Estimates from a network trained on simulations for known or invented materials (not first-principles results).

We ran ML-r2SCAN+rVV10 on the potassium copper cadmium sulfide KCuCdS<sub>2</sub> (P2/c, no. 13) (for T = 300 K) and found that its isotopically pure lattice thermal conductivity is 0.94 W/(m K).
When RbNa2Ag3As2 (R-3m) is calculated with ML-r2SCAN+rVV10, the mean lattice thermal conductivity with one isotope of each element at 300 K by the Boltzmann equation in r2SCAN is 1.12 W/(m K).
We ran ML-r2SCAN+rVV10 on Hf<sub>2</sub>Th<sub>3</sub>O<sub>5</sub>F<sub>10</sub> (Pm, no. 6) (temperature: 300) and found that its mean lattice thermal conductivity with one isotope of each element at 300 K by the Boltzmann equation in r2SCAN is 2.51 W/(m K).
When Sr2YNbO6 (I4/m) (at 300 K) is calculated with ML-r2SCAN meta-GGA, the isotopically pure lattice thermal conductivity is 2.12 W/(m K).
When the copper mercury palladium oxide CuHg<sub>3</sub>Pd<sub>4</sub>O<sub>12</sub> (P-42<sub>1</sub>c, no. 114) (for T = 300 K) is calculated with ML-r2SCAN meta-GGA, the isotopically pure lattice thermal conductivity is 5.8 W/(m K).
We ran ML-r2SCAN+rVV10 on Te<sub>4</sub>Se<sub>3</sub>S<sub>2</sub>O<sub>27</sub> (P-1, no. 2) (for T = 300 K) and found that its isotopically pure lattice thermal conductivity is 1.77 W/(m K).
We ran ML-r2SCAN meta-GGA on the platinum hafnium oxide PtHfO<sub>4</sub> (Pnma, no. 62) (temperature: 300) and found that its mean lattice thermal conductivity with one isotope of each element at 300 K by the Boltzmann equation in r2SCAN is 19.9 W/(m K).
When CaCdSe2 (P2/m) (temperature: 300) is calculated with ML-r2SCAN meta-GGA, the mean lattice thermal conductivity with one isotope of each element at 300 K by the Boltzmann equation in r2SCAN is 2.01 W/(m K).